formula	symmetry	case	method	remark	result
trigonal Pd8Ru9Sc5Ti3	P312	-	ML-r2SCAN meta-GGA	-	enthalpy of formation -0.6 eV per atom
NbC on Si(001)	-	-	ML-r2SCAN meta-GGA	-	interface energy per unit area 1.1 J/m^2
PbSe(100) deposited on TaO2(110)	-	-	ML-r2SCAN+rVV10	this method failed a lab check	work of interfacial separation 0.8 J/m^2
SrHfO3/KNbO3 on BaTiO3(001)	-	-	an ML model of a dielectric-dependent hybrid+SOC	this method failed a lab check	VBM of SrHfO3 relative to KNbO3 -0.4 eV
Bi3TiTaO9	P21	(001) surface, from the bulk band edges	ML-HSE06 hybrid DFT	-	valence band maximum below the vacuum level 6.8 eV
SnIr2O6	Pmma	-	ML-r2SCAN+rVV10	-	enthalpy of formation -1.2 eV per atom
rhombohedral AgO2Sc	R-3m	C(O) center	ML-HSE06 hybrid DFT	further charges may be stable	charge-state transition level (-1/0) referenced to the VBM 2.3 eV
RbTlSe3	P21/c	Sr on Rb's site, in the growth that favours it most	ML-r2SCAN with HSE06 band edges	further charges may be stable	formation energy ΔEf with the Fermi level at the center of the bandgap 0.6 eV